crystal & symmetry & functional & remark & estimated energy gap [eV] \\
\hline
Pb₄Sn₈Ca₃Na₃ & P4̄m2 & ML-r2SCAN+rVV10 & - & 0.0 \\
FeCoAs2 & Pm & ML-rev-vdW-DF2 & - & 0.0 \\
Zr₂CeGe₂C & P4/mmm & ML-r2SCAN & - & 0.0 \\
Cu₅NiTa₂ & P2₁/m & ML-r2SCAN & - & 0.0 \\
Fr2NaGaF6 & Fm-3m & ML-r2SCAN & - & 6.9 \\
Rh₉WSc₂ & R3m & ML-r2SCAN & - & 0.0 \\
Rb₂TeS₄ & C2/m & ML-r2SCAN+rVV10 & - & 1.6 \\
Ni₄Co₈Lu₃Tm₆Ge₁₂ & P4/mmm & ML-r2SCAN & 4f levels left out & 0.0 \\
Sc₃Cu₄Te₆ & C2/m & ML-r2SCAN+rVV10 & - & 0.0 \\
SnLaCs₃Se₄S & P2₁/m & ML-r2SCAN+rVV10 & - & 2.1 \\
RaSO₃ & P2₁/m & ML-optB86b-vdW & - & 4.4 \\
AgPdMg₂ & P2₁/m & ML-r2SCAN & - & 0.0 \\
La₄SbTe₂Se & P1̄ & ML-r2SCAN+rVV10 & - & 0.0 \\
IrCo₂MgC & P4/mmm & ML-r2SCAN & - & 0.0 \\
Zr₁₄SrB₂C₄ & P4₂/nmc & ML-r2SCAN & - & 0.0 \\
C₂H₂BClF₃N & P1̄ & ML-r2SCAN+rVV10 & - & 5.0 \\